Machine-learning estimates, not calculations

{"compound": "diamond cubic Si", "space_group": "Fd-3m", "system": "Se on Si's site next to interstitial Fe", "method": "surrogate HSE06", "binding energy of the complex (> 0 is attractive) for Fermi level at the conduction band minimum [eV]": 0.57}
{"compound": "TiC", "space_group": "Fm3̄m", "system": "vacancy-assisted diffusion of substitutional Au on C sites, rock-salt", "method": "ML-estimated r2SCAN", "migration barrier [eV]": 4.73}
{"compound": "CdTe", "space_group": "F-43m", "system": "W migration by the vacancy mechanism, zinc-blende, on Cd's site, paired with a vacancy of Cd, charge +2", "method": "estimated r2SCAN", "migration barrier [eV]": 1.77}
{"compound": "2H-AlN", "system": "C-Ga pair (Cᵢ–Ga_Al)", "method": "ML-HSE06", "remark": "shallow levels aren't counted", "charge-state transition level (−1/−2) referenced to the VBM [eV]": 3.89}
{"compound": "SiC", "space_group": "F-43m", "system": "Nb migration by the vacancy mechanism, 3C, on C's site, paired with a vacancy of C, charge +4", "method": "ML-predicted r2SCAN", "migration barrier [eV]": 5.63}
{"compound": "fluorite CaF₂", "system": "K-P pair (Kᵢ–P_F)", "method": "ML-estimated HSE06", "binding energy of the complex (> 0 is attractive) for (P_F-Kᵢ) (q = 0) from P_F (q = -1) + Kᵢ (q = +1) [eV]": 0.99}
{"compound": "c-BN", "system": "Sb-Mg pair (SbB–MgB)", "method": "estimated HSE06", "binding energy of the complex (> 0 is attractive) for Fermi level in the middle of the gap [eV]": 1.47}
{"compound": "zinc-blende InP", "space_group": "F4̄3m", "system": "In-F pair (InP–FP)", "method": "surrogate HSE06", "remark": "shallow levels aren't counted", "charge-state transition level (+1/0) referenced to the VBM [eV]": 0.66}
{"compound": "C-type Y₂O₃", "system": "Zr-C pair (ZrY–CO)", "method": "surrogate HSE06", "binding energy of the complex (> 0 is attractive) for (C_O-Zr_Y) (q = +1) from C_O (q = 0) + Zr_Y (q = +1) [eV]": 0.69}
{"compound": "β-Ga₂O₃", "system": "Zn-As pair (ZnGa–AsGa)", "method": "estimated HSE06", "remark": "shallow levels aren't counted", "charge-state transition level (+2/+1) referenced to the VBM [eV]": 0.32}
{"compound": "hexagonal GaN", "system": "Li-Fe pair (Liᵢ–Feᵢ)", "method": "estimated HSE06", "binding energy of the complex (> 0 is attractive) for (Feᵢ-Liᵢ) (q = +1) from Feᵢ (q = 0) + Liᵢ (q = +1) [eV]": 0.25}
{"compound": "HfO2", "space_group": "Pca21", "system": "Lu on Hf's site next to Ni on Hf's site", "method": "ML-predicted HSE06", "binding energy of the complex (> 0 is attractive) for Fermi level at the conduction band minimum [eV]": -0.28}
{"compound": "zinc-blende GaP", "space_group": "F4̄3m", "system": "F-Zn pair (Fᵢ–Zn_Ga)", "method": "estimated HSE06", "binding energy of the complex (> 0 is attractive) for (Zn_Ga-Fᵢ) (q = 0) from Zn_Ga (q = -1) + Fᵢ (q = +1) [eV]": 0.58}
{"compound": "beta-Si3N4", "space_group": "P63/m", "system": "C on Si's site next to Mn on Si's site", "method": "ML-estimated HSE06", "binding energy of the complex (> 0 is attractive) for (C_Si-Mn_Si) (q = -4) from C_Si (q = -2) + Mn_Si (q = -2) [eV]": -0.68}
{"compound": "α-Al₂O₃", "space_group": "R3̄c", "system": "Lu-Li pair (LuAl–LiAl)", "method": "ML-predicted HSE06", "remark": "shallow levels aren't counted", "charge-state transition level (−1/−2) referenced to the VBM [eV]": 1.72}
{"compound": "rutile (TiO₂)", "system": "I-Br pair (IO–BrO)", "method": "estimated HSE06", "binding energy of the complex (> 0 is attractive) for Fermi level in the middle of the gap [eV]": -0.02}